Mo₂BiLaO₉ [P2₁/c, No. 14] / ML-DFT-HSE06 / predicted band gap Eg: 4.37 eV
LaPS₃ [Pna2₁, No. 33], phosphorus vacancy defect / ML-DD-RSH-CAM (remark: further charges may be stable) / (0/+1) level relative to the valence band maximum: 0.87 eV
LuTlS₂ [R-3m, No. 166], fluorine substitutional on sulfur / ML-DFT-HSE06 (remark: further charges may be stable) / (0/+1) level relative to the valence band maximum: 1.78 eV
Th₂Zn₆Y₂O₆S₇ [P1, No. 1] / ML-DFT-r2SCAN / electronic dielectric constant: 5.36
C₅H₁₅B₁₀IO₂(001) surface [P-1, No. 2] / ML-r2SCAN+rVV10 / valence band maximum below the vacuum level: 6.18 eV
β-AlIn₀.₂₅Ga₀.₇₅O₃/β-Al₁.₅In₀.₅O₃ heterojunction (substrate: β-Al₀.₂₅Ga₁.₇₅O₃(010)) / an ML model of a dielectric-dependent hybrid+SOC (remark: this method failed a lab check) / Ev(first layer) - Ev(second layer): 0.16 eV
Ba₂Na₂Ge₂O₇(0001) surface [P-3, No. 147] / ML-DFT-r2SCAN / valence band maximum below the vacuum level: 4.74 eV
Zn3BeO4 [Pmn21] / ML-DFT-r2SCAN / low-frequency dielectric constant: 8.6
TeO₂(101) (paratellurite structure) with a V(110) overlayer / ML-r2SCAN+rVV10 (remark: this method failed a lab check) / reversible work per unit area to separate the interface into two free surfaces: 4.89 J m⁻²
ML Sb₂Te₃/Mo(110) interface / ML-r2SCAN+rVV10 with HSE06 band edges (remark: this method failed a lab check) / φBn: -0.27 eV
Sr6ZrO8 [Fm-3m] / ML-DFT-HSE06 / electronic dielectric constant: 3.22
Si(111) covered by TiNi₂Ga, with interfacial P / ML-r2SCAN with HSE06 band edges (remark: this method failed a lab check) / φBn: 0.33 eV
RhSBr [P6₃mc, No. 186] / ML-DFT-r2SCAN / E_f: -0.61 eV per atom
glassy Co₀.₄₃Fe₀.₂₉B₀.₂₈ / ML-DFT-r2SCAN (remark: a learned potential made the glass; the modulus is about 15% above a fully relaxed glass's) / elastic modulus (E): 198 GPa
Ag₃Cu₃Y₄Sr₄(01-13) surface [P-3m1, No. 164] / ML-DFT-r2SCAN / E_ads(H) from r2SCAN: -0.91 eV
BaSb₂Te₂Pb [P6₃/mmc, No. 194] / ML-r2SCAN+rVV10 (remark: without LO-TO splitting) / highest optical phonon frequency at Γ: 152 cm^-1